Machine-learning estimates, not calculations

surrogate r2SCAN+rVV10 gives a film of β-Co(100) on CoGa3(001) a work of interfacial separation of 3.4 J/m². surrogate r2SCAN+rVV10 gives a film of AuSn(0001) on K(111) a work of interfacial separation of 1.3 J/m². surrogate r2SCAN+rVV10 predicts that a film of Ta(110) on MnPt(101) has a work of interfacial separation of 4.4 J/m². surrogate r2SCAN+rVV10 predicts that P-6m2 WC(10-10) on Pa-3 ZnSe2(100) (remark: this method failed a lab check: work of separation) has a work of interfacial separation of 1.2 J/m². surrogate r2SCAN+rVV10 predicts that a film of MoP(10-11) on SrHBr(001) (remark: this method failed a lab check: work of separation) has a work of interfacial separation of 0.7 J/m². surrogate r2SCAN+rVV10 gives a film of ZnAl2Te4(100) on AgAlS2(101) a work of interfacial separation of 0.4 J/m². surrogate r2SCAN+rVV10 gives a film of body-centered cubic W(110) on K2O(111) (remark: this method failed a lab check: work of separation) a work of interfacial separation of 0.5 J/m². surrogate r2SCAN+rVV10 predicts that a film of Ag3Sn(001) on Cr(100) has a work of interfacial separation of 2.5 J/m². surrogate r2SCAN+rVV10 predicts that R-3m PtCoO2(0001) on Fm-3m NaCl(100) (remark: this method failed a lab check: work of separation) has a work of interfacial separation of 1.1 J/m². surrogate r2SCAN+rVV10 gives a film of InS(010) on RbDyS2(0001) a work of interfacial separation of 0.3 J/m². surrogate r2SCAN+rVV10 gives I-4 ZnGa2Te4(100) on I4/mmm Ba4Sb2O(001) a work of interfacial separation of 0.4 J/m². surrogate r2SCAN+rVV10 predicts that a film of OsAl2(001) on HfSe2(0001) has a work of interfacial separation of 1 J/m².